Estimates from a network trained on simulations for known or invented materials:

[ML-HSE] Ti3O3N2 [Cm], interstitial N (remark: further charges may be stable): charge-state transition level (0/-) under the CBM = 1.30 eV
[ML-DD-RSH-CAM] Mg2ZnMoO6 [Fm-3m, cubic], Li at the Zn position (remark: further charges may be stable): charge-state transition level (0/-) under the CBM = 2.87 eV
[ML-HSE] BaAg2MgV2O8 [P-3, trigonal], Sn at the vanadium position (remark: further charges may be stable): charge-state transition level (0/-) under the CBM = 3.22 eV
[ML-r2SCAN with HSE06 band edges] Ca3Ti2Te7 [Cmc21], Ga on Ti's site (remark: further charges may be stable): charge-state transition level (0/-) under the CBM = 0.79 eV
[ML-r2SCAN+rVV10 with HSE06 band edges] SnS3 [I222, orthorhombic], Br at the S position (remark: further charges may be stable): charge-state transition level (0/-) under the CBM = 0.81 eV
[ML-r2SCAN+rVV10 with HSE06 band edges] CdZn3Se4 [Pmn21], Li on Zn's site (remark: further charges may be stable): charge-state transition level (0/-) under the CBM = 2.13 eV
[ML-HSE] ZnRh2Se4 [Fd-3m, cubic], Co at the Rh position (remark: further charges may be stable): charge-state transition level (0/-) under the CBM = 0.68 eV
[ML-HSE] Y4O7 [P21/c], Ga on O's site (remark: further charges may be stable): charge-state transition level (0/-) under the CBM = 1.98 eV